Estimated by a model fitted to DFT

| Formula | Space group | System | Method | Eb (> 0 is attractive) for (S_Si–Li_i) (q = 0) from S_Si (q = 0) + Li_i (q = +1) + e⁻ [eV] |
|---|---|---|---|---|
| 4H-SiC | P63mc | S on Si's site next to interstitial Li | estimated HSE | 1.23 |